Estimates, from a fitted model

For each compound: ML-estimated Hill shear modulus [GPa]; ML-estimated thermal conductivity [W/(cm K)]; ML-estimated volume per atom [Å³]; ML-estimated Debye temperature [kelvins]; ML-estimated heat of formation [eV/atom]
Na₅As₄: 14.3 0.011 24 250 -0.48
Tb₂ZnTeO₆: 44.8 0.014 13.6 340 -2.67
CuRh: 69 0.59 12.8 360 0.03
Zr₀.₀₅₂₈Co₆.₃₂Bi₀.₈W₀.₈₂₇₂: 71 0.10 12.6 330 0.07
O₃PtZn: 65 0.08 10.7 370 -1.08
LiPO₂: 20.8 0.043 12.3 420 -2.33
MnH₀.₉₆Na₀.₀₄O₂: 60 0.034 8.6 540 -1.68
SMn₂: 55 0.035 13.9 390 -0.52
Cs3Rb6La2I15: 5.0 0.0040 50 100 -1.72
B₀.₀₁₂Al₀.₉₈₈As (F4̄3m, #216): 43.2 0.46 23 390 -0.57
NiZn₀.₁Co₀.₉F₄: 40.9 0.040 11.4 440 -2.33
Zr₂Ni₃Si₄: 100 0.11 13.9 530 -0.83
B0.4Si0.4Co6.32W0.88: 96 0.10 11.1 440 -0.09
Mn₂AlIr: 89 0.09 13.7 380 -0.49
Ni₀.₅₂Fe₀.₄₈Ga₂O₄: 74 0.045 10.4 530 -2.01
Zn₃Bi₂ (P3̄m1, #164): 14.2 0.019 26 150 -0.02
GeC₁.₀₁₇B₀.₀₁₂Sb₀.₀₀₃: 155 2.2 12.0 720 0.17
NiO₀.₉₇Te₀.₀₃: 86 0.18 9.3 570 -1.23
GdSn₀.₈₇Ge₁.₁₃: 38.0 0.14 23 250 -0.69
Pr₀.₉₅Er₀.₀₅Ni₅Sn: 51 0.15 14.9 320 -0.36
TaW₂: 115 0.62 16.8 330 -0.05
Sr3Fe2Si3O12: 73 0.053 12.1 600 -2.97
Si₂P₂O: 32.5 0.11 18.2 450 -1.02
Sr₂YCu₃O₇: 67 0.065 12.5 440 -2.16
zirconium pyroarsenate: 42.7 0.056 14.9 430 -2.16
InRh2: 58 0.17 15.5 280 -0.29
GeMnOs₂: 123 0.14 13.5 340 -0.09
Mg₂SiH₂O₅: 44.0 0.063 9.9 600 -2.59
PrAl2P3: 45.4 0.028 21 400 -1.08
SrCaRuO₄: 55 0.027 13.2 420 -2.44
TaNbAs₂O₈: 44.1 0.017 13.5 350 -2.25
CaCd(SiO3)2: 58 0.043 11.9 520 -2.93